Calculated results with some random noise added

Formula  Space group  Case  Method  Remark  Result
InGaZnO4  P2/m  Si on Ga's site next to interstitial F, an ordered alloy  approximate HSE  Si_Ga–F_i(0) can rearrange into a lower defect; Si_Ga–F_i can rearrange into a lower defect; F_i can rearrange into a lower defect  E_bind (Si_{Ga}• + Fᵢ′ → (Si_{Ga}-Fᵢ)×, energy cost of separating the pair) 0.22 eV
zinc-blende GaP  F-43m  Zn on Ga's site next to a vacancy of P  approximate HSE  v_P can rearrange into a lower defect  E_bind (Zn_{Ga}′ + V_{P}••• → (Zn_{Ga}-V_{P})••, energy cost of separating the pair) 1.6 eV
monoclinic HfO₂  -  Ti_{Hf}–V_{Hf}  approximate HSE  Ti_Hf–v_Hf(-4) may not be converged; Ti_Hf–v_Hf can rearrange into a lower defect; v_Hf(-4) may not be converged  E_bind (Fermi level in the middle of the gap, energy cost of separating the pair) 0.97 eV
Si2N2O  Cmc21  O on N's site next to interstitial H  approximate HSE  the host may rearrange around O_N–H_i(-2); some electrons of O_N(-3) may be the host's own  E_bind (Fermi level at the conduction band minimum, energy cost of separating the pair) -0.2 eV
2H-WSe₂  -  Hᵢ–Hᵢ  approximate HSE  -  E_bind (Hᵢ• + Hᵢ• → (Hᵢ-Hᵢ)••, energy cost of separating the pair) -0.64 eV
monoclinic ZrO₂  -  Cl_{O}–V_{Zr}  approximate HSE  Cl_O–v_Zr can rearrange into a lower defect; the host may rearrange around v_Zr(-2); v_Zr can rearrange into a lower defect  E_bind (Cl_{O}• + V_{Zr}′′ → (Cl_{O}-V_{Zr})′, energy cost of separating the pair) 3.33 eV
MgO  -  B_{Mg}–V_{Mg}  approximate HSE  -  E_bind (Fermi level at the valence band maximum, energy cost of separating the pair) 0.68 eV
monoclinic ordered Hf₀.₅Zr₀.₅O₂  No. 7  La_{Zr}–Y_{Hf}, modeled as an ordered alloy  approximate HSE  -  E_bind (neutral pair from neutral constituents, energy cost of separating the pair) 0.95 eV
α-Al2O3  R-3c  Ge on Al's site next to a vacancy of Al  approximate HSE  Ge_Al–v_Al can rearrange into a lower defect; v_Al can rearrange into a lower defect  E_bind (Ge_{Al}• + V_{Al}× → (Ge_{Al}-V_{Al})•, energy cost of separating the pair) 0.6 eV
beta-Si3N4  P63/m  O on N's site next to Si on N's site  approximate HSE  some electrons of O_N–Si_N(-4) may be the host's own; O_N–Si_N(-4) may not be converged; the host may rearrange around O_N(-3); some electrons of O_N(-3) may be the host's own  E_bind (O_{N}′′′ + Si_{N}′ → (O_{N}-Si_{N})′′′′, energy cost of separating the pair) -0.01 eV
cubic diamond (C)  -  Ge_{C}–Hᵢ  approximate HSE  -  E_bind (Fermi level at the conduction band minimum, energy cost of separating the pair) -0.14 eV
bixbyite In2O3  Ia-3  C on O's site next to C on O's site  approximate HSE  a level of C_O–C_O may be missing  E_bind (C_{O}•• + C_{O}•• → (C_{O}-C_{O})••••, energy cost of separating the pair) 3.35 eV
zinc-blende BN  -  C_{N}–Si_{B}  approximate HSE  -  E_bind (neutral pair from neutral constituents, energy cost of separating the pair) 6.32 eV
GaAs  -  As_{Ga}–As_{Ga}  approximate HSE  the host may rearrange around As_Ga–As_Ga(0)  E_bind (As_{Ga}× + As_{Ga}× → (As_{Ga}-As_{Ga})×, energy cost of separating the pair) 0.47 eV
Ge  -  C_{Ge}–Ga_{Ge}  approximate HSE  -  E_bind (neutral pair from neutral constituents, energy cost of separating the pair) 0.2 eV
GaSb  -  Si_{Sb}–Zn_{Ga}  approximate HSE  -  E_bind (Fermi level at the valence band maximum, energy cost of separating the pair) -0.72 eV